Output of a DFT surrogate (not first-principles results)

Q: What does ML-HSE give for K3Mn4F12 (I4/mmm)?
A: The predicted VBM–CBM gap is 0.05 eV.

Q: What does ML-DD-r2SCANH with spin-orbit coupling give for Ca3V2O8 (calcium orthovanadate) (R-3m)?
A: The predicted VBM–CBM gap is 6.31 eV.

Task: estimate the ML-HSE result for Cs3HSe2O8 phase III.
Answer: predicted VBM–CBM gap 5.98 eV

Task: estimate the ML-HSEsol result for Sr10NdAs3Se8 (Pnnm) (remark: 4f levels left out).
Answer: predicted VBM–CBM gap 1.40 eV

Task: estimate the ML-HSE result for HgCd2ScSe4 (P63).
Answer: predicted VBM–CBM gap 0.93 eV

Q: What does ML-HSE give for TiCuSb (F-43m)?
A: The predicted VBM–CBM gap is 0.06 eV.

Task: estimate the ML-HSE result for RbN3 (rubidium azide) (C2/m).
Answer: predicted VBM–CBM gap 5.51 eV

Q: What does ML-HSE give for Al3Bi2B3Pd12Au12 (P4/mmm)?
A: The predicted VBM–CBM gap is 0.00 eV.

Q: What does ML-HSE give for LiSb(GaO3)2 (R-3)?
A: The predicted VBM–CBM gap is 4.76 eV.

Q: What does ML-HSE06+D3 give for Cs2Te (R-3m)?
A: The predicted VBM–CBM gap is 2.53 eV.

Task: estimate the ML-HSE result for Tl8TeSe3 (I4/mmm).
Answer: predicted VBM–CBM gap 0.33 eV

Q: What does ML-HSE06+D3 give for MgZn3S4 (Pmn21)?
A: The predicted VBM–CBM gap is 3.77 eV.